| formula | symmetry | method | (ρλ)_max (worst transport axis) [×10⁻¹⁶ Ω m²] |
|---|---|---|---|
| Y2Ti15Bi4As6 | P1 | ML-r2SCAN | 74 |
| LaRhPdS | P4/nmm | ML-r2SCAN | 58 |